Machine-learning estimates, not calculations

When the thallium bismuth sulfide (0001)/hexagonal molybdenum disulfide (0001) interface is calculated with estimated r2SCAN+rVV10, the work of separation is 0.2 J/m².
When the bismuth iridate (110)/SrZrN₂(10-14) interface is calculated with estimated r2SCAN+rVV10 (remark: this method failed a lab check: work of separation), the work of separation is 2.6 J/m².
When the niobium pentoxide (100)/tin selenide (111) [Cmcm] interface is calculated with estimated r2SCAN+rVV10, the work of separation is 0.6 J/m².
We ran estimated r2SCAN+rVV10 on Fm-3m Ni(100) on P-3m1 PtSe2(0001) and found that its work of separation is 2.1 J/m².
When the tungsten diboride (0001)/bismuth(0001) interface is calculated with estimated r2SCAN+rVV10, the work of separation is 1.6 J/m².
When the aluminum arsenide (111)A/magnesium antimonide (0001) interface is calculated with estimated r2SCAN+rVV10, the work of separation is 1.1 J/m².
When the zirconium pentatelluride (010)/indium monoselenide (0001) [P-6m2] interface is calculated with estimated r2SCAN+rVV10 (remark: this method failed a lab check: work of separation), the work of separation is 0.2 J/m².
We ran estimated r2SCAN+rVV10 on Fm-3m Pd(111) on P6/mmm NbAu2(11-20) and found that its work of separation is 4 J/m².
We ran estimated r2SCAN+rVV10 on the indium fluoride (10-14)/tetragonal hafnium oxide (001) interface and found that its work of separation is 1.9 J/m².
When Fd-3m MgCu2(110) on Pnma LaInO3(001) is calculated with estimated r2SCAN+rVV10 (remark: this method failed a lab check: work of separation), the work of separation is 1.7 J/m².
We ran estimated r2SCAN+rVV10 on the silver subfluoride (10-10)/lanthanum oxyfluoride (100) interface (remark: this method failed a lab check: work of separation) and found that its work of separation is 1.3 J/m².
We ran estimated r2SCAN+rVV10 on the platinum(100)/LaMg₂(100) interface and found that its work of separation is 4.5 J/m².
We ran estimated r2SCAN+rVV10 on P213 CoSi(100) on Pm-3m ZrRu(100) and found that its work of separation is 4 J/m².
We ran estimated r2SCAN+rVV10 on the titanium trialuminide (001)/YPt₂(100) interface and found that its work of separation is 4 J/m².
When the erbium(0001)/YGe(111) interface is calculated with estimated r2SCAN+rVV10, the work of separation is 2.2 J/m².
We ran estimated r2SCAN+rVV10 on Fm-3m InTe(100) on P3121 IrGe4(10-11) and found that its work of separation is 0.9 J/m².
We ran estimated r2SCAN+rVV10 on Fd-3m Si(100) on F-43m BeSe(100) and found that its work of separation is 1.1 J/m².
We ran estimated r2SCAN+rVV10 on a film of aluminum(111) on rhenium trioxide (110) (remark: this method has passed no lab check, and failed one on pairs that react) and found that its work of separation is 2.1 J/m².
When the V₈N(110)/titanium carbide (100) interface is calculated with estimated r2SCAN+rVV10, the work of separation is 4.1 J/m².
When the tungsten carbide (10-10)/tetraindium triselenide (010) interface is calculated with estimated r2SCAN+rVV10 (remark: this method failed a lab check: work of separation), the work of separation is 0.7 J/m².
When the Ru₇B₃(10-10)/nickel carbide (01-12) interface is calculated with estimated r2SCAN+rVV10, the work of separation is 4.9 J/m².
When P6/mmm ScB2(11-20) on I4/mmm Bi2O2Te(112) is calculated with estimated r2SCAN+rVV10 (remark: this method failed a lab check: work of separation), the work of separation is 1.8 J/m².
We ran estimated r2SCAN+rVV10 on the TbMg(111)/TmTl(111) interface and found that its work of separation is 2.9 J/m².
When the titanium diantimonide (101)/LaMg(110) interface is calculated with estimated r2SCAN+rVV10, the work of separation is 2 J/m².
We ran estimated r2SCAN+rVV10 on Pnma HfSi(210) on Pnma GeS(001) (remark: this method failed a lab check: work of separation) and found that its work of separation is 0.9 J/m².
When R-3m YOF(0001) on Cmcm InI(010) is calculated with estimated r2SCAN+rVV10, the work of separation is 0.3 J/m².
We ran estimated r2SCAN+rVV10 on the YIr₂(111)/pentavanadium trisilicide (101) interface and found that its work of separation is 4.4 J/m².
When a film of cerium(111) on B-terminated hafnium diboride (0001) is calculated with estimated r2SCAN+rVV10 (remark: this method has passed no lab check, and failed one on pairs that react), the work of separation is 5.7 J/m².
When the lanthanum monotelluride (100)/tantalum disilicide (10-10) interface is calculated with estimated r2SCAN+rVV10, the work of separation is 1.8 J/m².
When Fd-3m LiGa(100) on P4/mmm TiAlN2(110) [rock salt (100)] is calculated with estimated r2SCAN+rVV10, the work of separation is 1.3 J/m².
When a film of titanium(0001) on indium tantalate (010) is calculated with estimated r2SCAN+rVV10 (remark: this method failed a lab check: a work of adhesion's change between two substrates), the work of separation is 3.8 J/m².
When the Ti₂AlN(0001)/cubic cadmium selenide (111)A interface is calculated with estimated r2SCAN+rVV10 (remark: this method failed a lab check: work of separation), the work of separation is 2.7 J/m².